Surrogate-model predictions

{"compound": "P4₂/mnm RuO₂(110) grown on Pm-3m Pd₃Sn(100)", "method": "estimated r2SCAN+rVV10", "work of interfacial separation [J/m2]": 1.9}
{"compound": "C2/m CuAl(001) grown on P-3m1 BaMg₂As₂(0001)", "method": "estimated r2SCAN+rVV10", "remark": "this method failed a lab check: work of separation", "work of interfacial separation [J/m2]": 1.6}
{"compound": "Pm-3n W(100) on Pbcn CaNb2O6(010)", "method": "estimated r2SCAN+rVV10", "remark": "this method failed a lab check: work of separation", "work of interfacial separation [J/m2]": 2.4}
{"compound": "P6₃mc BeO(10-10) grown on P4/nmm CaHBr(001)", "method": "estimated r2SCAN+rVV10", "work of interfacial separation [J/m2]": 0.3}
{"compound": "Pmmn Ag₃Sn(100) grown on Pm-3n V₃Sb(111)", "method": "estimated r2SCAN+rVV10", "work of interfacial separation [J/m2]": 2.6}
{"compound": "Na(110) on a LiTaO₃(11−20) (lithium niobate structure) substrate", "method": "estimated r2SCAN+rVV10", "remark": "this method failed a lab check: a work of adhesion's change between two substrates", "work of separation (WoS) [J/m2]": 1}
{"compound": "Pm-3m ZrRh3(100) on I-42d CuPN2(101)", "method": "estimated r2SCAN+rVV10", "remark": "this method failed a lab check: work of separation", "work of interfacial separation [J/m2]": 3.5}
{"compound": "P4/nmm WO₃(001) grown on R-3 MgTiO₃(01-12)", "method": "estimated r2SCAN+rVV10", "work of interfacial separation [J/m2]": 0.8}
{"compound": "Pm-3n Mo₃Si(111) grown on R-3m KNdS₂(0001)", "method": "estimated r2SCAN+rVV10", "remark": "this method failed a lab check: work of separation", "work of interfacial separation [J/m2]": 0.6}
{"compound": "Pna21 BiInO3(100) on R-3m NaErS2(10-14)", "method": "estimated r2SCAN+rVV10", "work of interfacial separation [J/m2]": 1}
{"compound": "Ca(111) on a Si₃N₄(0001) (β-silicon nitride structure) substrate", "method": "estimated r2SCAN+rVV10", "remark": "this method failed its lab check", "work of separation (WoS) [J/m2]": 2.4}
{"compound": "Im-3m W(100) grown on Fm-3m NiSi₂(111)", "method": "estimated r2SCAN+rVV10", "work of interfacial separation [J/m2]": 4.8}